Estimates from a network trained on simulations for real and hypothetical materials (not calculations):

[an ML model of a dielectric-dependent hybrid with spin–orbit coupling] β-(InₓGa₁₋ₓ)₂O₃ (x = 0.125)/β-AlGaO₃ heterojunction, (010) orientation, at the in-plane lattice constant of β-Al₁.₂₅In₀.₅Ga₀.₂₅O₃ (remark: this method failed a lab check): conduction band offset of β-AlGaO₃ with respect to β-In₀.₂₅Ga₁.₇₅O₃ = 1.29 eV
[ML-PBEsol] Mo4P4Pt3Rh5 (P-4m2), (001) surface: surface energy σ = 1.75 J m⁻²
[ML-r2SCAN+rVV10] amorphous Ba₀.₄₂Al₀.₃La₀.₂₁Si₀.₀₇O₁.₃₂₅ (remark: a learned potential made the glass): elastic modulus (E) = 59 GPa
[ML-r2SCAN] a-Al₂O₃–crystalline NbVC₂ interface (remark: a learned potential made the glass; this method failed a lab check): gate electrode EWF = 4.21 eV
[ML-HSE06] MnAl₆Si₄O₁₉ (P2₁/m, #11): estimated electronic band gap = 2.99 eV
[ML-r2SCAN, from the Fermi surface] Sc₂Ag₄In (R3̄m, #166): direction-averaged plasma frequency = 3.54 eV
[ML-HSE06 with spin–orbit coupling] In0.8125Ga0.1875P/AlAs0.125P0.25Sb0.625 on InP(001) (remark: this method failed a lab check): valence band offset of In₀.₈₁₂₅Ga₀.₁₈₇₅P with respect to AlAs₀.₁₂₅P₀.₂₅Sb₀.₆₂₅ = -0.45 eV
[ML-r2SCAN+rVV10] amorphous Sb₀.₀₄P₀.₀₆Te₀.₅₁Se₀.₃₉ (remark: a learned potential made the glass): elastic modulus (E) = 17.3 GPa
[ML-r2SCAN] a-ZrO₂–Re₃Zr interface (remark: a learned potential made the glass; this method failed a lab check): gate electrode EWF = 3.88 eV
[ML-r2SCAN+rVV10 with HSE06 band edges] I4/mmm CaO₂(001) grown on R3̄c GaF₃(101̄4): valence band offset of CaO₂ with respect to GaF₃ = 5.24 eV
[ML-r2SCAN+rVV10] stack of two Ta₂NiTe₆ monolayers (remark: this method failed a lab check): work of adhesion = 0.350 J m⁻²
[an ML model of a dielectric-dependent hybrid with spin–orbit coupling] SrZrₓSn₁₋ₓO₃ (x = 0.75)/BaZrO₃ heterojunction, (001) orientation, at the in-plane lattice constant of BaZrO₃ (remark: this method failed a lab check): conduction band offset of BaZrO₃ with respect to SrZr₀.₇₅Sn₀.₂₅O₃ = -0.67 eV